- amorphous Ge94Sc6 oxynitride with 23% N: an ML model of a learned potential density (d) 3.70 g/cm³
- amorphous As96Al4 oxynitride with 6% N: an ML model of a learned potential density (d) 3.56 g/cm³
- Si0.67Al0.33O0.976N0.573 glass: an ML model of a learned potential density (d) 2.73 g/cm³
- amorphous Ga28Ge50Te22: an ML model of a learned potential density (d) 5.01 g/cm³
- amorphous La45Al44Si11 oxide: an ML model of a learned potential density (d) 4.59 g/cm³
- 56Al2O3-44Ta2O5 glass (mol%): an ML model of a learned potential density (d) 5.26 g/cm³
- amorphous As84Y16 oxynitride with 17% N: an ML model of a learned potential density (d) 4.17 g/cm³
- amorphous Mg50Si41Ti9 oxynitride with 36% N: an ML model of a learned potential density (d) 2.92 g/cm³
- Sb9Si5Se76S10 glass: an ML model of a learned potential density (d) 4.03 g/cm³
- Si0.74La0.26O1.36N0.34 glass: an ML model of a learned potential density (d) 3.64 g/cm³
- amorphous Al48Si37Ta15 oxynitride with 36% N: an ML model of a learned potential density (d) 3.88 g/cm³
- Ge33Se67 glass: an ML model of a learned potential density (d) 3.93 g/cm³
- 50Sc2O3-50Ta2O5 glass (mol%): an ML model of a learned potential density (d) 5.81 g/cm³
- 75.4Al2O3-24.6SiO2 glass (mol%): an ML model of a learned potential density (d) 2.85 g/cm³
- 81.8Ta2O5-18.2TiO2 glass (mol%): an ML model of a learned potential density (d) 6.02 g/cm³
- amorphous As23Te77: an ML model of a learned potential density (d) 5.65 g/cm³
- Al20Ge18Te32Se30 glass: an ML model of a learned potential density (d) 4.56 g/cm³
- Si0.97Al0.03O1.812N0.116 glass: an ML model of a learned potential density (d) 2.27 g/cm³
- amorphous As45Sb10Se29Ge16: an ML model of a learned potential density (d) 4.70 g/cm³
- Ga13As12S75 glass: an ML model of a learned potential density (d) 2.63 g/cm³
- amorphous Si46Al38Mg16 oxide: an ML model of a learned potential density (d) 2.53 g/cm³
- 91.9SiO2-8.1Sc2O3 glass (mol%): an ML model of a learned potential density (d) 2.33 g/cm³
- Sb24Ge10Si11Se55 glass: an ML model of a learned potential density (d) 4.47 g/cm³
- amorphous S88Ta12 oxynitride with 19% N: an ML model of a learned potential density (d) 3.56 g/cm³
- Si0.49Al0.33La0.18O0.873N0.582 glass: an ML model of a learned potential density (d) 3.68 g/cm³
- As23Sb6Te63Se8 glass: an ML model of a learned potential density (d) 5.53 g/cm³
- amorphous Pd93Sr7 oxide: an ML model of a learned potential density (d) 4.27 g/cm³
- amorphous Al39Sb35Sc26 oxynitride with 25% N: an ML model of a learned potential density (d) 4.27 g/cm³
- 88.9SiO2-11.1Sc2O3 glass (mol%): an ML model of a learned potential density (d) 2.39 g/cm³
- amorphous Se59Mg21Al20 oxide: an ML model of a learned potential density (d) 3.39 g/cm³
- amorphous Sc45Al31Ti16Si8 oxide: an ML model of a learned potential density (d) 3.50 g/cm³
- Se14Sb7Ga7Te72 glass: an ML model of a learned potential density (d) 5.63 g/cm³